LaIn0.5Y0.5O3/Ba0.5Sr0.5Hf0.75Ti0.25O3 on SrZr0.5Hf0.5O3(001); an ML model of a dielectric-dependent hybrid + SOC (remark: this method failed a lab check); ΔEv (LaIn0.5Y0.5O3 relative to Ba0.5Sr0.5Hf0.75Ti0.25O3) 0.17 eV
Y2HgSe4 (Pnma); ML-r2SCAN meta-GGA; electronic part of the relative permittivity (εel) 7.05
BaAc2ZnO5 (I4/mcm); ML-HSE06 hybrid DFT; estimated VBM–CBM gap 4.70 eV
SrPd2In3 (C2/m), (001) surface; ML-RPBE; E_ads of OH (RPBE) -0.98 eV
Sr3AlP3 (Cmce), C on P's site; ML-r²SCAN+rVV10 with HSE06 band edges (remark: further charges may be stable); ε(0/-) − Ev 0.70 eV
non-crystalline Si:H (68 at.% Si and 32 at.% H, ρ = 1.986 g/cm³); ML-r²SCAN+rVV10 (remark: a learned potential made the glass); formation energy relative to the pure elements 0.21 eV atom⁻¹
NiZr on amorphous ZrO2; ML-r2SCAN meta-GGA (remark: a learned potential made the glass; this method failed a lab check); EWF 3.72 eV
amorphous Si55Co45 oxynitride with 11% N; ML-r2SCAN meta-GGA (remark: a learned potential made the glass); static dielectric constant ε0 6.97
(011) CuCTe surface (Pnma); ML-r2SCAN meta-GGA; E_vac − EF 4.77 eV
Ba5Ni2Al4 (Pbam); ML-r2SCAN meta-GGA; estimated VBM–CBM gap 0.00 eV
Hf2VSbPdS3 (R3); ML-r2SCAN meta-GGA; bulk resistivity at room temperature 116 micro-ohm cm
TiSi2N4 (C2/m), at 300 K; ML-r2SCAN meta-GGA; isotopically pure κph 39 W/mK
Zr3WN6 (Cmc2_1); ML-r²SCAN+rVV10; mh* 1.46 mₑ
Cd2Ga4Sn2HgAs8P2 (R3); ML-r²SCAN and r²SCAN+rVV10; static relative permittivity 18.0
Ba2Ir2Pt (Immm); ML-r2SCAN meta-GGA; ΔEf -0.42 eV atom⁻¹
SmTm3O6 (Ia-3), neutral O vacancy defect, O-rich growth conditions; ML-r2SCAN meta-GGA; formation enthalpy 7.08 eV
AgSn2GeSe4 (P2/m); ML-r2SCAN meta-GGA; bulk resistivity at room temperature 70 micro-ohm cm
SrSc2S4 (Pnma); ML-r2SCAN meta-GGA; static relative permittivity 16.9
(001) Ba3TaSb3O surface (Pnma); ML-r²SCAN+rVV10; IP 3.56 eV
AlZn3Co6Ni6 (P1); ML-r2SCAN meta-GGA; plasma frequency ωp 4.84 eV
CsNH2SO3 (Pnma); ML-r2SCAN meta-GGA; ε∞ (r2SCAN) 2.33
Zn2W4O9 (P1); ML-r²SCAN+U; shear modulus of elasticity 64 GPa
(100) Cs2TiGeO5 surface (P4/nmm), from the bulk band edges; ML-r2SCAN meta-GGA; IP 4.91 eV
In0.0625Al0.625Ga0.3125N/aluminum nitride heterojunction, (0001) orientation, at the in-plane lattice constant of GaN; ML-HSE06 + SOC (remark: this method failed a lab check); ΔEc (AlN relative to In0.0625Al0.625Ga0.3125N) 0.88 eV
BaBeTe2 (Immm), Al-on-Be substitution; ML-HSE06 hybrid DFT (remark: further charges may be stable); ε(0/-) − Ev 1.44 eV
Hg5TiN4F2 (Amm2); ML-HSE06 hybrid DFT; estimated VBM–CBM gap 1.03 eV
V3Ni2Ru (P4/mmm), (101) surface; ML-r2SCAN meta-GGA; E_vac − EF 4.24 eV
Li2AgAlAs2 (I-42d); ML-r²SCAN+rVV10; mh* 0.40 mₑ
Ag2BO2F (I4mm); ML-r2SCAN meta-GGA; estimated VBM–CBM gap 1.23 eV
zirconium monosilicide/gallium nitride (10-10) metal-semiconductor junction; ML-r²SCAN with HSE06 band edges (remark: this method failed a lab check); n-SBH 0.80 eV
(0001) BaZn2V2O8 surface (P-3), from the bulk band edges; ML-r2SCAN meta-GGA; IP 5.87 eV
In0.75Ga0.25As0.4375P0.5625/InAs0.375P0.625 heterojunction, (001) orientation, at the in-plane lattice constant of GaSb; ML-HSE06 + SOC (remark: this method failed a lab check); ΔEc (InAs0.375P0.625 relative to In0.75Ga0.25As0.4375P0.5625) 0.02 eV